ML estimates for materials that may not exist (not simulated directly):

Crystal  Space group  Method  Remark  Result
In₅AgS₈  P4̄2m  ML-r2SCAN  without LO-TO splitting  highest-frequency Γ mode without LO–TO splitting 346 cm⁻¹
CaBiO₅Ta  P1̄  ML-HSE06  -  predicted band gap Eg 4.42 eV
C₇H₁₁LaN₁₀O₆  I2₁2₁2₁  ML-HSE06  -  εs 5.34
Si₀.₆La₀.₃₁Hf₀.₀₉O₁.₈₅ glass  -  ML-r2SCAN+rVV10  a learned potential made the glass  formation energy per atom -3.32 eV atom⁻¹